# Learned estimates of DFT results for known or invented materials

* Ba₂CrPdWO₁₀ (Cc, No. 9): ML-r²SCAN electron polaron binding 244 meV
* Np₂OF₈ (Immm, No. 71): ML-r2SCAN+rVV10 and r2SCAN electron polaron binding 295 meV
* RbRa(CO₃)F (P6̄2m, No. 189): ML-r²SCAN electron polaron binding 165 meV
* Sr₂ZnTe₃ (Cc, No. 9): ML-r2SCAN+rVV10 and r2SCAN electron polaron binding 28 meV
* CaHfSi2O7 (C2): ML-r²SCAN electron polaron binding 196 meV
* CdRh2Se4 (Fd-3m): ML-r²SCAN electron polaron binding 0 meV
* Mg₂ZnSnHg₂Se₆ (Pmm2, No. 25): ML-r²SCAN electron polaron binding 19 meV
* Ca₃(GaO₃)₂ (R3̄c, No. 167): ML-r²SCAN electron polaron binding 131 meV
* Rb₃Ag₃As₂ (R3̄m, No. 166): ML-r2SCAN+rVV10 and r2SCAN electron polaron binding 13 meV
* K₂AgNbSe₄ (Fddd, No. 70): ML-r2SCAN+rVV10 and r2SCAN electron polaron binding 64 meV
* Lu₃Al₅O₁₂ (Ia3̄d, No. 230): ML-r²SCAN electron polaron binding 215 meV
* Li₂SnO₃ (C2/c, No. 15): ML-r²SCAN electron polaron binding 156 meV
* Zn₅Ga₂Te₈ (I4̄m2, No. 119): ML-r2SCAN+rVV10 and r2SCAN electron polaron binding 8 meV
* MgNbCu3TeSe5 (Cm): ML-r²SCAN electron polaron binding 14 meV
* GaCo(PO₄)₂ (C2, No. 5): ML-r²SCAN electron polaron binding 287 meV
* Sr₃Al₂P₄ (C2/c, No. 15): ML-r²SCAN electron polaron binding 45 meV
* HfSc2SnO7 (Fd-3m): ML-r²SCAN electron polaron binding 192 meV
* NaSr₂IO₆ (R3̄c, No. 167): ML-r²SCAN electron polaron binding 152 meV
* CsMgSb (P4/nmm, No. 129): ML-r2SCAN+rVV10 and r2SCAN electron polaron binding 17 meV
* MgBeSe₂ (I4/mmm, No. 139): ML-r²SCAN electron polaron binding 42 meV
* Po₇GeAs₈S₄ (P1̄, No. 2): ML-r2SCAN+rVV10 and r2SCAN electron polaron binding 8 meV
* HgBeSe2 (Pna21): ML-r²SCAN electron polaron binding 13 meV
* Rb₆BeSe₂I₁₆ (P1̄, No. 2): ML-r2SCAN+rVV10 and r2SCAN electron polaron binding 42 meV
* BaCaMgSbP (Cmc2₁, No. 36): ML-r2SCAN+rVV10 and r2SCAN electron polaron binding 23 meV